NbCr2C2 (Cmc21) by ML-r²SCAN -> maximum local magnetic moment 1.80 Bohr magnetons
orthorhombic RbCdCrF6 (Imma) by ML-r²SCAN+U -> predicted E_g (direct) 3.35 eV
rock salt-type TaN(110)/Y(0001) interface by ML-r²SCAN+rVV10 (remark: this method failed a lab check) -> work of adhesion (limited to the metal's work of cohesion) 2.32 J/m^2
tetragonal KPt2Zn2 (I4/mmm) by ML-r²SCAN -> ε_2^inter(2 eV) 15.0
monoclinic K3Sr2PaS6 (C2/m) by ML-r²SCAN+rVV10 shifted to the HSE06 gap -> direct absorption coefficient at 589 nm 0.0 per μm
orthorhombic Sb2Ga (Pmma) by ML-r²SCAN -> ε_2^inter(0.5 eV) 10.2
trigonal AcInMoO6 (P312) by ML-r²SCAN shifted to the HSE06 gap -> birefringence at 589 nm 0.050
cubic LaAl3 (lanthanum trialuminide) (Pm-3m) by ML-r²SCAN -> RMS Fermi velocity 8.2 ×10⁵ m/s
Sr4SbAsO (P3m1) by ML-r²SCAN -> E_coh (SOC) 3.99 eV atom⁻¹
ZnZr4Te3 (P63/mmc) by ML-r²SCAN -> mean sound velocity v_m 2.98 km/s
orthorhombic La3Nb3Pd5Ru4 (Cmmm) by ML-r²SCAN -> μ_0M_s 0.030 T
monoclinic Mn2TaXeF11 (C2/c) by ML-r²SCAN+rVV10 -> V/N 15.4 Å³ per atom
tetragonal RhSi4Al (I4/mcm) by ML-r²SCAN -> 550 nm reflectance 54.4 %
Sc7MnPb5S2Br18 (P63mc) by ML-r²SCAN+rVV10 shifted to the HSE06 gap -> n_⊥c (λ = 589 nm) 2.44
orthorhombic Ca3Co (Pnma) by ML-r²SCAN -> magnitude of the spin polarisation P at the Fermi energy 0.4 %
monoclinic Cu3TaTeSe2O (Cm) by ML-r²SCAN -> ionic contribution to the dielectric constant 0.73
monoclinic Li2Tl2O3S (C2) by ML-HSE -> predicted SOC-corrected band gap 1.70 eV
rhombohedral BaGa2O(BO3)2 (R32), O_i by ML-HSE (remark: further charges may be stable) -> charge-state transition level (0/+) under the CBM 4.76 eV
GaAs0.6875Sb0.3125/In0.625Ga0.375As0.875Sb0.125 on GaSb(001) by ML-HSE06 with spin–orbit coupling -> predicted bandgap of GaAs0.6875Sb0.3125 0.238 eV
trigonal H6PbSe6S2N4O (P3m1) by ML-r²SCAN+rVV10 -> amorphous limit of the lattice thermal conductivity 0.519 W m⁻¹ K⁻¹
hexagonal Sc5Fe6Co4C10 (P6/mmm) by ML-r²SCAN -> R at the reflectance dip 43.4 %
tetragonal Mg2Au9Cu (P4/mmm) by ML-r²SCAN -> density of states at the Fermi energy 0.297 per eV per atom
monoclinic Ce2AgP2N (C2/m) by ML-r²SCAN -> 700–1350 nm absorption cross section per volume of a sphere in water in the small-particle limit 4.02 μm²/μm³
rhombohedral SnMo2O6 (R32), V_O⁰ by ML-r²SCAN -> change in net magnetic moment per vacancy 0.005 Bohr magnetons